Estimates from a network trained on simulations for materials that may not exist.

We ran ML-r²SCAN on rhombohedral Na4U3Ti6ZnN16 (R-3m) and found that its high-frequency relative permittivity is 9.9.

We ran ML-HSE06+SOC on Si0.28125Ge0.71875/In0.3125Al0.6875As, coherently strained to (001)-oriented In0.75Al0.25P (remark: this method failed a lab check) and found that its conduction band offset ΔEc (positive if lower in the first layer) is 0.49 eV.

We ran ML-HSE06+SOC on Si/Si0.9375Ge0.0625 on Si(001) (remark: this method failed a lab check) and found that its conduction band offset ΔEc (positive if lower in the first layer) is 0.02 eV.

We ran ML-r²SCAN on a learned potential's paths on Pt migration by the vacancy mechanism in PtCuGa2 (Cmcm) (path: the easiest) and found that its Em is 1.79 eV.

We ran ML-r²SCAN+rVV10 on amorphous Ge11Sb7Te82 (remark: a learned potential made the glass) and found that its dens. is 5.63 g cm⁻³.

We ran ML-r²SCAN with HSE06 band edges on substitutional fluorine on the selenium site in orthorhombic ordered Al2Se1.5S1.5 (Pbcm) (in the growth that favours it most) (remark: further charges may be stable) and found that its midgap formation energy is 1.02 eV.

We ran ML-r²SCAN+rVV10 with HSE06 band edges on the TaSb2(20-1)/BAs(111)A contact, coincidence cell 3 (remark: this method failed a lab check) and found that its Schottky barrier to the conduction band is 1.17 eV.

When the Ni2Si(001)/CuInS2(101) interface is calculated with ML-r²SCAN+rVV10 (remark: this method failed a lab check), the work per unit area to separate the interface into two free surfaces is 1.73 J/m^2.

We ran ML-r²SCAN+rVV10 on Fm-3m NaH(100) on R-3m Ba3Nb2O8(0001) (remark: this method failed a lab check) and found that its work per unit area to separate the interface into two free surfaces is 0.42 J/m^2.

When monoclinic CsC2N5 (C2/c) is calculated with ML-r²SCAN, the heat of formation is 0.05 eV/atom.

We ran ML-r²SCAN on orthorhombic Tc3O8 (Pmma) and found that its compression modulus is 218 GPa.

We ran ML-r²SCAN on triclinic NaCa4B3N6 (P-1) and found that its static relative permittivity is 12.3.

When a neutral vacancy on the silver sublattice in orthorhombic Ag2WS2Se2 (Fmm2) (Ag-rich) is calculated with ML-r²SCAN, the defect formation enthalpy ΔHf is 0.74 eV.

When rhombohedral Sn3N(01-12) surface (R-3m) is calculated with ML-GGA-PBEsol, the surface energy is 0.42 J/m^2.

We ran ML-r²SCAN on orthorhombic Cr5Rh6Ir (Immm) and found that its heat of formation is -0.15 eV/atom.

We ran ML-HSE06 on Ni3H9Al3NO14P3 (Cc) and found that its estimated energy gap is 4.98 eV.